ML-DFT (r2SCAN) predicts that the (115) Li3TbBi2 surface (P4mm, #99) has a work function of 3.70 eV. ML-DFT (r2SCAN) predicts that the (100) NiGa surface (Pm-3m, #221) has a work function of 4.46 eV.